Machine-learning estimates, not calculations

Compound & Functional & Remark & Result \\
\hline
MgCu2-type YPt₂(110) grown on cubic TiC(100) & ML-estimated r2SCAN+rVV10 & - & work of interfacial separation 2.68 J m-2 \\
Sb(0001) on WB(112) (α-MoB structure) & ML-estimated r2SCAN+rVV10 & this method has passed no lab check, and failed one on pairs that react & work of separation (WoS) 1.22 J m-2 \\
V(110)–WB(110) interface & ML-estimated r2SCAN+rVV10 & this method has passed no lab check, and failed one on pairs that react & work of separation (WoS) 5.35 J m-2 \\
cubic ZnGa₂O₄(100) grown on cubic VFeSb(100) & ML-estimated r2SCAN+rVV10 & - & work of interfacial separation 2.53 J m-2 \\